Formula & Symmetry & Case & Functional & Valence band maximum below the vacuum level [eV] \\
\hline
Sn2Sb2Te5 & P-3m1 & (01-11) surface & ML-r2SCAN+rVV10 & 4.7 \\